# Machine-learning estimates (not first-principles results)

Formula; Symmetry; Functional; Remark; Result
Li3Fe(PO4)2; P-3m1; ML-DFT-r2SCAN; -; energy of formation -2.36 eV/atom
amorphous Y16.3Ta13.6Nb3.3O66.8; -; ML-DFT-r2SCAN; a learned potential made the glass; static dielectric constant 19.9
Ra2WF8; I422; ML-r2SCAN+U; -; energy of formation -3.50 eV/atom
amorphous Sr28.7Si16.1O43.6N11.6; -; ML-DFT-r2SCAN; a learned potential made the glass; formation energy -2.69 eV/atom